Machine-learning estimates, not calculations

Calculations on the Na_{Si}-B_{Si} complex in α-quartz SiO₂ (space group P3₂21, No. 154) with surrogate HSE06 yield a pairing energy (B_{Si}[-1] + Na_{Si}[-2] ⇌ (B_{Si}-Na_{Si})[-3], isolated defects minus complex) of -0.32 eV.
Calculations on the Fᵢ-S_{O} complex in alpha-quartz GeO₂ (space group P3₁21, No. 152) with ML-predicted HSE06 (remark: shallow levels aren't counted) yield a (+3/+1) thermodynamic transition level below the conduction band edge of 4.67 eV.
With ML-estimated HSE06, we obtain for the Crᵢ-Vac_{O} complex in HfO₂ (space group Pca2₁, No. 29) (remark: shallow levels aren't counted) a (+4/+3) thermodynamic transition level above the valence band edge of 2.59 eV.
With ML-estimated HSE06, we obtain for a vanadium interstitial defect neighboring a tungsten-for-molybdenum substitution in 2H-MoS₂ a pairing energy (W_{Mo}[0] + vanadiumᵢ[+2] ⇌ (W_{Mo}-vanadiumᵢ)[+2], isolated defects minus complex) of 0 eV.
Calculations on the Zn_{Ga}-Ag_{In} complex in ZnGaInO₄ (space group P2/m, No. 10) (modeled as an ordered alloy) with ML-estimated HSE06 yield a pairing energy (E_F = E_v + E_g/2, isolated defects minus complex) of -0.31 eV.
Calculations on As on N's site next to La on Ga's site in wurtzite GaN (space group P63mc) with surrogate HSE06 yield a pairing energy (As_{N}[+1] + La_{Ga}[+1] ⇌ (As_{N}-La_{Ga})[+2], isolated defects minus complex) of 0.36 eV.
Calculations on the Sn_{Zn}-Re_{Zn} complex in zincite (ZnO) with ML-predicted HSE06 (remark: shallow levels aren't counted) yield a (+2/+1) thermodynamic transition level above the valence band edge of 2.07 eV.
With surrogate HSE06, we obtain for the Mnᵢ-N_{Si} complex in Si-I (remark: shallow levels aren't counted) a (+1/0) thermodynamic transition level above the valence band edge of 0.54 eV.
With ML-predicted HSE06, we obtain for the Nᵢ-Li_{Y} complex in cubic Y₂O₃ (space group Ia-3, No. 206) a pairing energy (n-type limit, E_F = E_c, isolated defects minus complex) of -1.5 eV.
With surrogate HSE06, we obtain for C on Si's site next to Pd on Si's site in 4H-SiC (space group P63mc) a pairing energy (C_{Si}[0] + Pd_{Si}[0] ⇌ (C_{Si}-Pd_{Si})[0], isolated defects minus complex) of 0.38 eV.
Calculations on the Niᵢ-Vac_{N} complex in BN (space group F-43m, No. 216) with estimated HSE06 (remark: shallow levels aren't counted) yield a (+2/+1) thermodynamic transition level below the conduction band edge of 4.16 eV.
With surrogate HSE06, we obtain for He migration by the interstitial mechanism in Ga2O3 (space group C2/m) (β-phase, charge 0) a migration barrier of 0.44 eV.
Calculations on F on O's site next to Li on Zr's site in monoclinic ZrO2 (space group P21/c) with surrogate HSE06 yield a pairing energy (n-type limit, E_F = E_c, isolated defects minus complex) of 1.11 eV.
With estimated HSE06, we obtain for the Si_{Ga}-Ca_{Ga} complex in CuAu-type In₀.₅Ga₀.₅As (modeled as an ordered alloy) a pairing energy (Ca_{Ga}[-1] + Si_{Ga}[+1] ⇌ (Ca_{Ga}-Si_{Ga})[0], isolated defects minus complex) of 0.35 eV.
Calculations on the Cl_{C}-B_{C} complex in C (space group Fd-3m, No. 227) with ML-predicted HSE06 (remark: shallow levels aren't counted) yield a (+2/+1) thermodynamic transition level above the valence band edge of 1.88 eV.
Calculations on the Cᵢ-Ti_{La} complex in A-type La₂O₃ with ML-predicted HSE06 yield a pairing energy (neutral pair from neutral constituents, isolated defects minus complex) of 1.5 eV.
Calculations on B on Ga's site next to Mn on Ga's site in zinc-blende GaAs (space group F-43m) with estimated HSE06 yield a pairing energy (B_{Ga}[0] + Mn_{Ga}[-1] ⇌ (B_{Ga}-Mn_{Ga})[-1], isolated defects minus complex) of 0.03 eV.
With ML-predicted r2SCAN, we obtain for platinum diffusing interstitially in ZrSiO₄ (space group I4₁/amd, No. 141) (zircon-type, charge state +2) a migration barrier of 1.08 eV.
With surrogate HSE06, we obtain for the W_{Al}-Be_{Al} complex in α-Al₂O₃ a pairing energy (Be_{Al}[-1] + W_{Al}[+1] ⇌ (Be_{Al}-W_{Al})[0], isolated defects minus complex) of 0.65 eV.
With surrogate HSE06, we obtain for gallium-vacancy-assisted migration of gallium-site silicon in GaSb (space group F-43m, No. 216) (zinc-blende, charge state -1) a migration barrier of 1.77 eV.
Calculations on Be on Zr's site next to Zn on Hf's site in HfZrO4 (space group Pc) (an ordered alloy) with ML-HSE06 yield a pairing energy (Be_{Zr}[-2] + Zn_{Hf}[-2] ⇌ (Be_{Zr}-Zn_{Hf})[-4], isolated defects minus complex) of -0.23 eV.
With surrogate HSE06, we obtain for the Coᵢ-Na_{Ca} complex in CaF₂ (space group Fm-3m, No. 225) a pairing energy (Na_{Ca}[-1] + Coᵢ[+1] ⇌ (Na_{Ca}-Coᵢ)[0], isolated defects minus complex) of 0.77 eV.
Calculations on the F_{O}-Cd_{Sn} complex in romarchite (SnO) with surrogate HSE06 yield a pairing energy (neutral pair from neutral constituents, isolated defects minus complex) of 0.43 eV.
Calculations on zirconium diffusing interstitially in CdTe (space group F-43m, No. 216) (zinc-blende, charge state +4) with ML-HSE06 yield a migration barrier of 1.56 eV.